Estimated by a model fitted to DFT

Within surrogate DFT-HSE06, selenium substituting for nitrogen adjacent to an interstitial beryllium atom in hexagonal GaN (remark: shallow levels aren't counted) is found to have a (+3/+1) level relative to the valence band maximum of 2.83 eV. Manganese substituting for silicon adjacent to an interstitial nitrogen atom in 4H-SiC was studied in ML-estimated DFT-HSE06 (remark: shallow levels aren't counted), where its acceptor ionization energy (0/-1) equals 1.91 eV. Within ML-estimated DFT-HSE06, an interstitial cobalt atom adjacent to an interstitial iron atom in wurtzite AlN (remark: shallow levels aren't counted) is found to have a (+2/+1) level relative to the valence band maximum of 2.73 eV. Within ML-DFT-HSE06, Sc on Si's site next to interstitial Ni in diamond cubic Si [Fd-3m] (remark: shallow levels aren't counted) is found to have an acceptor ionization energy (0/-1) of 0.71 eV.